BL YSBr
functional: ML-r²SCAN+rVV10
remark: this method failed a lab check
work of separation W_sep: 0.197 J/m^2

ordered Hf0.5Zr0.5O2 [I4_1/amd]
functional: ML-DFT (r2SCAN)
ion-clamped dielectric constant (r²SCAN): 4.74

BeSb2O4 [P42/mbc], temperature: 300
functional: ML-DFT (r2SCAN)
average lattice thermal conductivity κL at 300 K without isotope scattering (Boltzmann transport equation, r2SCAN): 3.7 W/(m K)

CaFe2Se3 [Cm]
functional: ML-r²SCAN+rVV10
effective mass (holes): 3.5 m₀